Output of a DFT surrogate for materials that may not exist.

ML-r2SCAN+rVV10 run on monoclinic Br6Li3Lu (space group C2, #5) finished: hole mass = 1.94 m_e
ML-r²SCAN run on BaInIO6 (space group P312) finished: hole mass = 7.3 m_e
ML-r2SCAN+rVV10, averaged at 300 K run on cubic cadmium(II) selenide (CdSe) (space group F-43m, #216) finished: mean hole mass = 0.75 mₑ
ML-r2SCAN+rVV10 run on orthorhombic AgAlCdTe3 (space group C222, #21) finished: hole mass = 0.61 m_e